Machine-learning estimates, not calculations

| crystal | method | remark | work of separation (WoS) [J m-2] |
|---|---|---|---|
| Ba<sub>2</sub>PCl(10-14)/Ba<sub>3</sub>In<sub>2</sub>O<sub>6</sub>(001) | estimated r2SCAN+rVV10 | - | 0.71 |
| KTaO<sub>3</sub>(110)/RbNdSe<sub>2</sub>(10-11) | estimated r2SCAN+rVV10 | - | 0.6 |
| LaH<sub>2</sub>(111)/RuAs<sub>2</sub>(010) | estimated r2SCAN+rVV10 | this method failed a lab check: work of separation | 1.93 |
| NbRu(110)/Mo<sub>2</sub>B(101) | estimated r2SCAN+rVV10 | - | 5.3 |
| Ti(10-11)/RbTbSe<sub>2</sub>(10-11) | estimated r2SCAN+rVV10 | this method failed a lab check: work of separation | 1.48 |
| Be<sub>2</sub>C(111)/KMgH<sub>3</sub>(110) | estimated r2SCAN+rVV10 | - | 0.64 |
| tetragonal YSi<sub>2</sub>(101)/SbI<sub>3</sub>(01-12) | estimated r2SCAN+rVV10 | this method failed a lab check: work of separation | 1.53 |
| VIr<sub>3</sub>(100)/Cu<sub>2</sub>ZnGeTe<sub>4</sub>(001) | estimated r2SCAN+rVV10 | this method failed a lab check: work of separation | 3.48 |